A fitted model's guesses for possibly hypothetical materials (not simulated directly)

formula, space group, system, functional, result
La₃BaGeN₂, "Cmcm, no. 63", (151) surface plane, ML-r2SCAN, r²SCAN adsorption energy of F -3.3 eV
CoAlO3, R-3c, (10-14) surface, an ML model of the study of adsorption in HSE06+D4 (starting from r²SCAN's structures), H₂O adsorption energy (HSE06+D4) -1.8 eV
InReGa₂, "Fm-3m, no. 225", (110) surface plane, ML-RPBE, RPBE adsorption energy of OH -0.2 eV
AlPdS, "P2₁3, no. 198", (100) surface plane, ML-RPBE, oxygen adsorption energy calculated with the RPBE functional -0.1 eV
FeIrTa₄, "P4/mmm, no. 123", (110) surface plane, ML-r2SCAN, r²SCAN adsorption energy of N -2.8 eV
AlScCa₃Sb₄, "P-43n, no. 218", (100) surface plane, ML-RPBE, RPBE adsorption energy of NH₂ -0.2 eV
Al₃Ir₂Li₃, "R3m, no. 160", (0001) surface plane, ML-RPBE, RPBE adsorption energy of CO -1.4 eV
PdSiSe₃, "C2/m, no. 12", (20-1) surface plane, ML-RPBE, hydrogen adsorption energy calculated with the RPBE functional 1.1 eV
TcC, "R3m, no. 160", (11-20) surface plane, an ML model of the study of adsorption in HSE06 (starting from r²SCAN's structures), DFT-HSE06 adsorption energy of atomic hydrogen -1.0 eV
Hf₅N₆, "P6₃/mcm, no. 193", (0001) surface plane, ML-r2SCAN, r²SCAN adsorption energy of F -2.9 eV
PdAg₂O₂, "Immm, no. 71", (103) surface plane, an ML model of the study of adsorption in HSE06+D4 (starting from r²SCAN's structures), OH adsorption energy (HSE06+D4) 0.7 eV
Ru₆Ta₅Ti, "Immm, no. 71", (001) surface plane, ML-r2SCAN, r²SCAN adsorption energy of C 1.2 eV